Estimates for ideal, clean interfaces

crystal	functional	remark	ideal work of separation [J/m²]
Ca (110) on AuSn (10-11)	ML-estimated r2SCAN+rVV10	-	2.5
P63/mmc Pt2Si3(0001) on I-42d MgSiAs2(110)	ML-estimated r2SCAN+rVV10	this method failed a lab check: work of separation	1.6
Mo2N (001) on BaZnF4 (010)	ML-estimated r2SCAN+rVV10	this method failed a lab check: work of separation	0.8
BeSiN2 (100) on PbO (100)	ML-estimated r2SCAN+rVV10	-	0.9
I41/amd YSi2(103) on P42/mnm TiO2(100)	ML-estimated r2SCAN+rVV10	this method failed a lab check: work of separation	0.9
Sr-terminated SrZrO3 (010) covered by CoAl (110)	ML-estimated r2SCAN+rVV10	this method failed a lab check: a work of adhesion's change between two substrates	1
Pt3Si (11-1) on GaAs (110)	ML-estimated r2SCAN+rVV10	this method failed a lab check: work of separation	1.9
TaTe4 (100) on Ba2ZrO4 (001)	ML-estimated r2SCAN+rVV10	this method failed a lab check: work of separation	0.4
LaGaO3 (001) on tetragonal BaTiO3 (110)	ML-estimated r2SCAN+rVV10	-	2.9
Fd-3m Y2Ti2O7(100) on Fd-3m ZnAl2S4(100)	ML-estimated r2SCAN+rVV10	-	1.5
Cr(110) on RuSi(110) (caesium chloride structure)	ML-estimated r2SCAN+rVV10	this method has passed no lab check, and failed one on pairs that react	4.5
I4/mmm TiAl3(112) on Imm2 Cu2GeTe3(101)	ML-estimated r2SCAN+rVV10	-	1.6
BaNbO3 (100) on Co2AlSi2 (0001)	ML-estimated r2SCAN+rVV10	-	2
cubic TaN (100) on LiPd (10-10)	ML-estimated r2SCAN+rVV10	-	2.2
Co2MnSn (100) on KDyS2 (10-14)	ML-estimated r2SCAN+rVV10	this method failed a lab check: work of separation	1.7
V2AlC (0001) on ZnCN2 (110)	ML-estimated r2SCAN+rVV10	this method failed a lab check: work of separation	2.2
TiAlN2 (001) [rock salt (100)] on LaBi (100)	ML-estimated r2SCAN+rVV10	-	1.1
YCo5 (11-21) on CuSe2 (010)	ML-estimated r2SCAN+rVV10	-	2.7
Ru (10-10) on ZnAs (001)	ML-estimated r2SCAN+rVV10	this method failed a lab check: work of separation	2.9
Nb5Ge3 (110) on YSi (001)	ML-estimated r2SCAN+rVV10	-	2.8
Ni3B (010) on Pd3Sn (110)	ML-estimated r2SCAN+rVV10	-	3.5
Al(111) on ZrO2(210) (polar orthorhombic hafnia structure)	ML-estimated r2SCAN+rVV10	this method failed a lab check: a work of adhesion's change between two substrates	1.3
Ni3Si (100) on Th3P4 (110)	ML-estimated r2SCAN+rVV10	this method failed a lab check: work of separation	3.6
I-42m Cu2CdGeSe4(001) on Pnma PrScO3(101)	ML-estimated r2SCAN+rVV10	-	1.1
Mo2C (010) on TaSb2 (10-1)	ML-estimated r2SCAN+rVV10	-	2.3
LaRh2 (110) on NdGaO3 (100)	ML-estimated r2SCAN+rVV10	this method failed a lab check: work of separation	2.2
cubic BN (100) on SrHfO3 (010)	ML-estimated r2SCAN+rVV10	-	2.8
Ti5Al2C3 (0001) on LaMg (111)	ML-estimated r2SCAN+rVV10	-	2.2
Ti5Si4 (001) on W5Si3 (100)	ML-estimated r2SCAN+rVV10	-	3.6
R-3m SrZrN2(10-14) on Ama2 Sr2SnS4(100)	ML-estimated r2SCAN+rVV10	-	0.7
Pnma LaGaO3(001) on F-43m GaAs(110)	ML-estimated r2SCAN+rVV10	-	1.5
Ag (100) on ZrS (001)	ML-estimated r2SCAN+rVV10	-	0.9